These calculated values have been blurred a little, so none is exact

At the approximate HSE06 level, a nearest-neighbor Be(Si)–S(C) pair in 4H-SiC shows a binding energy (positive if they attract) (Be_Si(-1) + S_C(+2) → Be_Si–S_C(+1)) of 2.15 eV.
According to approximate HSE06, a nearest-neighbor Cd(Ga)–Si(Ga) pair in wurtzite GaN has a binding energy (positive if they attract) (Cd_Ga(0) + Si_Ga(+1) → Cd_Ga–Si_Ga(+1)) of 0.62 eV.
At the approximate HSE06 level, Sc on Hf's site next to Ti on Hf's site in monoclinic HfO2 (P21/c) shows a binding energy (positive if they attract) (Sc_Hf(-1) + Ti_Hf(0) → Sc_Hf–Ti_Hf(-1)) of -0.31 eV.
At the approximate HSE06 level, a nearest-neighbor Al(Si)–Na(i) pair in α-quartz SiO2 (P3221, trigonal) shows a binding energy (positive if they attract) (between neutral defects) of 7.82 eV.
According to approximate HSE06, a nearest-neighbor Si(Al)–Zr(Al) pair in corundum (Al2O3) (remark: some electrons of Si_Al–Zr_Al(-3) may be the host's own; some electrons of Si_Al(-2) may be the host's own) has a binding energy (positive if they attract) (Si_Al(-2) + Zr_Al(-1) → Si_Al–Zr_Al(-3)) of 2.07 eV.